ML-r2SCAN predicts that a Zr2SiSnRh2(010) slab [P21/c, monoclinic] has a work function of 4.07 eV. ML-r2SCAN gives a Tc2Re2N(01-15) slab [R-3m, rhombohedral] a work function of 4.85 eV. ML-r2SCAN+rVV10 gives a HfSe(11-20) slab [P-6m2, hexagonal] a work function of 3.61 eV. ML-r2SCAN predicts that a Ga3Ac(010) slab [Cm, monoclinic] has a work function of 3.57 eV.